| Crystal | Space group | Method | Remark | Result |
|---|---|---|---|---|
| Sc2ZnB6 | Pbam | ML-r2SCAN | - | resistivity at 300 K 20.1 μΩ cm |
| AuSn2SrCl8 | P21/m | ML-HSE06 | - | estimated band gap 0.69 eV |
| a-GeZrOx (Ge:Zr = 52:48) | - | ML-r2SCAN | a learned potential made the glass | static dielectric constant 13.3 |
| CaSiW6O14 | P-1 | ML-r2SCAN | - | electronic permittivity by r2SCAN 6.77 |
| 1L-BiOI supported on Sb(0001) | - | ML-r²SCAN+rVV10 | - | unrelaxed work of separation 0.23 J/m² |
| CaAl2 on Si(001), with Sb segregated at the interface | - | ML-r²SCAN with HSE06 band edges | this method failed a lab check | electron barrier 0.27 eV |
| Ca2RuTeO6 | P-1 | ML-r²SCAN+U | without LO-TO splitting | top optical phonon 693 cm⁻¹ |
| Bi8MnAs4Se8 | P3 | ML-HSE06+D3 | - | energy of formation -0.28 eV per atom |